Estimates from a network trained on simulations for materials that may not exist:

Be2Zn4Ni3S9 (Cmc21) was studied in ML-DD-RSH-CAM, where its estimated band gap equals 2.6 eV.
Mg2HgZn2Se5 (I-4m2) was studied in ML-r²SCANh, where its static dielectric constant equals 10.
Within ML-DFT-r2SCAN, RaSiO₃ (P1̄) is found to have an electronic permittivity by r2SCAN of 2.9.
potassium (110) deposited on rock salt-structured niobium nitride (001) was studied in ML-r²SCAN+rVV10 (remark: this method failed a lab check), where its work of separation equals 0.5 J/m².
Th₄CHSe (Imma) was studied in ML-DFT-r2SCAN, where its estimated band gap equals 0.0 eV.
amorphous Te₃₈Si₃₅As₁₇Ge₁₀ was studied in ML-r²SCAN with HSE06's shift (remark: a learned potential made the glass; this method failed a lab check), where its estimated Tauc gap equals 0.9 eV.
P3121 AlAsO4(0001) on Fd-3m Si(111), fit 3 was studied in ML-r²SCAN+rVV10 (remark: this method failed a lab check), where its work of separation equals 1.9 J/m².
Within ML-r²SCAN+rVV10, the (101) surface of CrNbSe5 (P21/m) is found to have a work function of 5.0 eV.
crystalline P3TiN4 on amorphous HfO2 was studied in ML-DFT-r2SCAN (remark: a learned potential made the glass), where its unrelaxed work of separation equals 2.1 J/m².
Tl₂Cu₂NpS₄ (C2/m) (T = 300 K) was studied in ML-DFT-r2SCAN, where its isotopically pure lattice thermal conductivity equals 0.8 W/(m K).
Within ML-DFT-r2SCAN, amorphous Al90La10 oxynitride with 37% N (remark: a learned potential made the glass) is found to have an estimated gap with tail states of 2.9 eV.
Within ML-DFT-r2SCAN, Na₄Mn₂Ga₂₀O₃₃F₂ (R3̄m) is found to have a shear modulus of 64 GPa.